Machine-learning estimates, not calculations

Formula; Method; Remark; Result
Fm-3m Cu(110)/Pm-3m HoTl(110) interface; ML-r²SCAN+rVV10; -; work per unit area to separate the interface into two free surfaces 2.72 J/m2
Pm-3n V3Ge(100)/I4/mcm V5Si3(100) interface; ML-r²SCAN+rVV10; -; work per unit area to separate the interface into two free surfaces 5.02 J/m2
R-3m Pt2Te3(0001)/C2/m As2Te3(100) interface; ML-r²SCAN+rVV10; this method failed a lab check: work of separation; work per unit area to separate the interface into two free surfaces 0.23 J/m2
Zn(0001) on Sc2Si2O7(110) (thortveitite structure); ML-r²SCAN+rVV10; this method failed a lab check: a work of adhesion's change between two substrates; reversible work per unit area to separate the interface into two free surfaces 0.42 J/m2
I4/mmm La2BiO2(103)/I-42d CuBSe2(101) interface; ML-r²SCAN+rVV10; this method failed a lab check: work of separation; work per unit area to separate the interface into two free surfaces 0.98 J/m2
I4/mcm CoSn2(100)/P-6m2 MoP(10-10) interface; ML-r²SCAN+rVV10; -; work per unit area to separate the interface into two free surfaces 1.49 J/m2
R32 Ni3Se2(10-11)/Fm-3m AgCl(100) interface; ML-r²SCAN+rVV10; this method failed a lab check: work of separation; work per unit area to separate the interface into two free surfaces 0.69 J/m2
Pm-3m Ni3Si(110)/P-3m1 BaMg2Sb2(0001) interface; ML-r²SCAN+rVV10; this method failed a lab check: work of separation; work per unit area to separate the interface into two free surfaces 2.36 J/m2